ML-r²SCAN+rVV10 with HSE06 band edges gives Li incorporated on the Mg sublattice in ordered Mg₀.₅Cd₀.₅Te₀.₅Se₀.₅ (R3m) (remark: further charges may be stable) an ε(0/1-) − E_v of 0.09 eV.
an ML model of a dielectric-dependent hybrid + spin-orbit coupling gives yttrium scandate/KTa₀.₅Nb₀.₅O₃ on a (001) YScO₃ substrate (remark: this method failed a lab check) a band offset VBM(YScO₃) − VBM(KTa₀.₅Nb₀.₅O₃) of -0.04 eV.
ML-r²SCAN+U and HSE06 gives Na5Cu3HAs4O16 (P-1) a static ε_r of 7.9.
ML-r2SCAN gives a (101)-oriented surface of CoSn (P4/mmm) an oxygen adsorption energy calculated with the r²SCAN functional of 0.18 eV.
ML-HSE06 + spin-orbit coupling predicts that Al0.5625Ga0.4375As0.3125Sb0.6875/In0.6875Ga0.3125As0.4375Sb0.5625 on GaSb(001) (remark: this method failed a lab check) has a band offset VBM(Al₀.₅₆₂₅Ga₀.₄₃₇₅As₀.₃₁₂₅Sb₀.₆₈₇₅) − VBM(In₀.₆₈₇₅Ga₀.₃₁₂₅As₀.₄₃₇₅Sb₀.₅₆₂₅) of -0.18 eV.
ML-r²SCAN with HSE06's shift predicts that amorphous Bi69Al16Zr15 oxynitride with 47% N (remark: a learned potential made the glass; this method failed a lab check) has a predicted Tauc gap of 2.35 eV.
ML-r²SCAN+rVV10 predicts that a (10-17)-oriented surface of Bi₂Ca₃Te₆ (R-3m) has a VBM depth below vacuum of 4.93 eV.
ML-HSE06 gives Cd₂F₃O₂ (P-1) a high-frequency dielectric constant of 2.55.
ML-r²SCAN+rVV10 with HSE06 band edges predicts that P63/mmc Ti3SiC2(0001) on R-3c Ga2O3(0001) (remark: this method failed a lab check) has an n-type barrier height of 0.10 eV.
ML-r2SCAN gives the (100) surface of SrPtPb (Pnma) a work function Φ of 2.47 eV.
ML-r²SCAN+rVV10 predicts that amorphous Se-Sr-Sn (28 at.% Sr and 15 at.% Sn, balance Se) (remark: a learned potential made the glass) has a mass density of 4.85 g cm⁻³.
ML-r2SCAN gives K2Tl2InCo2Cl9 (R3c) a formation energy from the elements of -1.36 eV per atom.